Machine-learning estimates for known or invented materials:

## Tb2Zn5Mg3 (P-4m2)
ML-r²SCAN results
CIELAB lightness: 80.5

## Zn4Pt (Ibam)
ML-r²SCAN results
CIELAB lightness: 85.0

## Pd4Sb (I4/m)
ML-r²SCAN results
CIELAB lightness: 79.8

## Sc3Rh8In (R3m)
ML-r²SCAN results
CIELAB lightness: 85.3

## TbFeC (I-4m2)
ML-r²SCAN results
CIELAB lightness: 73.5

## Y14Mg3Co4Rh (P-6m2)
ML-r²SCAN results
CIELAB lightness: 78.6

## In5Zn2Ni5 (C2/m)
ML-r²SCAN results
CIELAB lightness: 77.2

## TiTa6Cu5 (Immm)
ML-r²SCAN results
CIELAB lightness: 80.2

## SrNbTaP2 (I-4m2)
ML-r²SCAN results
CIELAB lightness: 70.4

## Y2Nb4SnRu3C (P-4m2)
ML-r²SCAN results
CIELAB lightness: 78.1

## Sb8Ge3Te5 (R-3m)
ML-r²SCAN+rVV10 results
CIELAB lightness: 91.9

## La2ScPd3 (P63/mmc)
ML-r²SCAN results
CIELAB lightness: 76.4

## TaTi5Co6Ge6C5 (P3m1)
ML-r²SCAN results
CIELAB lightness: 76.2

## Fe8Co5Si15Ni3Pd12Pt2 (P-4m2)
ML-r²SCAN results
CIELAB lightness: 77.1

## NiRh3Sb4 (Fmmm)
ML-r²SCAN results
CIELAB lightness: 76.5

## LaMgGa2Al (I-4m2)
ML-r²SCAN results
CIELAB lightness: 79.7